Learned estimates of DFT results (not first-principles results):

[ML-r²SCAN] glassy 53.2Al₂O₃-38.7TiO₂-8.1Ta₂O₅ (mol%) (remark: a learned potential made the glass): ΔEf = -3.06 eV atom⁻¹
[ML-r²SCAN] amorphous barium lanthanum oxynitride (La/(Ba+La) = 0.08, N/(N+O) = 0.1) (remark: a learned potential made the glass): static dielectric constant = 19.2
[an ML model of the study of a defect (r²SCAN+rVV10, against HSE06's band edges)] Bi2Ge3Te6 in P63mc, hexagonal, hafnium interstitial (Hf_i) (remark: further charges may be stable): mid-gap defect formation energy in the most favourable chemical-potential limit = 1.93 eV
[ML-r²SCAN+rVV10] film of MgWO4 (110) on Ta2Se3 (10-1) (remark: this method failed a lab check): work of separation = 0.37 J m⁻²
[ML-r²SCAN] GdAgSn in P-62m, hexagonal: formation energy from the elements = -0.63 eV atom⁻¹
[ML-r²SCAN+rVV10 with HSE06 band edges] monolayer WSSe (S side down) on In(001) (remark: this method failed a lab check): Schottky barrier height for electrons = 0.36 eV
[ML-r²SCAN+rVV10] film of SnO2 (110) on CaGe2O5 (100) (remark: this method failed a lab check): work of separation = 1.49 J m⁻²
[ML-r²SCAN] MgHf4B6 in P-6m2: bulk resistivity at room temperature = 21.9 micro-ohm cm
[ML-r²SCAN+rVV10] CaLa2Se4 in Imma, orthorhombic, 300 K: κ_lat without phonon-isotope scattering = 2.84 W/mK
[ML-r²SCAN] SbPO4 in I41/amd: electronic part of the relative permittivity (εel) = 3.82
[ML-r²SCAN] BaPd2SnS4 in C2, monoclinic, neutral sulfur-site vacancy (V_S), under sulfur-rich conditions: defect formation enthalpy ΔHf = 1.76 eV
[ML-r²SCAN] FeAu9In2 in P4/mmm: bulk elastic modulus = 134 GPa
[ML-r²SCAN+rVV10 with HSE06 band edges] Pm-3m HoMg(110) on Pnma NaMgF3(001) (remark: this method failed a lab check; 4f levels left out): Schottky barrier height for electrons = 1.93 eV
[ML-r²SCAN+rVV10] Pm-3m PrHg(100) on P-4m2 InGaP2(001) [zincblende (100)] (remark: this method failed a lab check): work of separation = 2.52 J m⁻²
[ML-r²SCAN+U] Gd2In3Re5As5O30 in P-1, triclinic: electron effective mass m* = 6.8 m₀
[ML-r²SCAN+rVV10] CsSmO2 in R-3m, (0001) surface, from the bulk band edges (remark: 4f levels left out): ionization potential = 1.94 eV